Output of a DFT surrogate for real and hypothetical materials.

ScMoO₄(010) surface (Cmmm), from the bulk band edges by ML-HSE06 hybrid DFT => EA 4.77 eV